| Compound | Symmetry | Theory | r.m.s. Fermi speed [×10⁵ m/s] |
|---|---|---|---|
| intermetallic Sc4ZnAl12 | Im-3m, No. 229 | ML-r2SCAN meta-GGA | 4.75 |
| intermetallic NiGa2Al6 | P-62m, No. 189 | ML-r2SCAN meta-GGA | 10.6 |